# Values estimated by a neural network for materials that may not exist

Pt3Ba on amorphous SiO2 was studied in ML-r2SCAN (remark: a learned potential made the glass; this method failed a lab check), where its EWF equals 3.14 eV. Within ML-r2SCAN, Ca as a dilute alloying solute in aluminum (Al) (P6_3/mmc, #194) is found to have a dissolution energy from the elemental solute of 0.15 eV.